| Crystal | Symmetry | System | Theory | Remark | Result |
|---|---|---|---|---|---|
| TaSi electrode on a-ZrO2 | - | - | ML-r²SCAN | a learned potential made the glass | unrelaxed work of separation 2.0 J/m² |
| Pd-In-Bi compound Pd6InBi11 | Cm | (100)-oriented surface | ML-RPBE | - | adsorption energy of HCOO by RPBE -0.6 eV |
| amorphous Nb20.5Si6.1Al4O69.4 | - | - | ML-r²SCAN | a learned potential made the glass | static dielectric constant 14 |
| PdSb on α-Ga2O3(0001) | - | - | ML-r²SCAN | - | interface energy 1.4 J/m² |
| amorphous InAsSe (atomic ratio In:As:Se = 26:40:34) | - | - | ML-r2SCAN+rVV10 | a learned potential made the glass | formation energy -0.3 eV/atom |
| scandium aluminum oxide Sc4Al2O9 | P2_1/c | Sc monovacancy | ML-HSE | further charges may be stable | transition level above valence band (+1/0) 1.3 eV |
| elemental bismuth | R-3m | dilute Ti dopant | ML-r2SCAN+rVV10 | - | heat of solution from its element 1.4 eV |
| Ni-Pd-Cu compound Ni2Pd3Cu | P4/mmm | Pd–Cu antisite pair, charge: 0 | ML-r²SCAN | - | energy to exchange two nearby atoms 0.1 eV |
| barium rhenium hydride | Cmcm | - | ML-r²SCAN | - | energy of formation -0.3 eV/atom |
| Mo-Zn-Al compound Mo2Zn9Al3 | P-3m1 | - | ML-r²SCAN | - | plasma frequency 4.0 eV |
| Sr2Ir3Al9 | Cmcm | - | ML-r²SCAN | - | plasma frequency 3.1 eV |
| CdGaSbSe | R3m | Mn incorporated on the Ga sublattice, in the growth environment that most promotes this defect | ML-r2SCAN+rVV10 with HSE06 band edges | further charges may be stable | formation energy with Fermi level in mid gap 0.7 eV |
| amorphous Hf25.7Si7.7O66.7 | - | - | ML-r2SCAN+rVV10 | a learned potential made the glass | density 7.8 g/cm³ |
| cubic zirconium dodecaboride (100)/hexagonal cadmium selenide (10-10) Schottky contact | - | - | ML-r2SCAN+rVV10 with HSE06 band edges | this method failed a lab check | electron barrier 0.0 eV |
| cubic SrMg(100)/silicon carbide (110) [F-43m] Schottky contact | - | - | ML-r2SCAN+rVV10 with HSE06 band edges | this method failed a lab check | electron barrier 0.7 eV |
| Y-Co-Pd-Pt compound Y8CoPdPt2 | P4/mbm | - | ML-r²SCAN | - | plasma frequency 1.9 eV |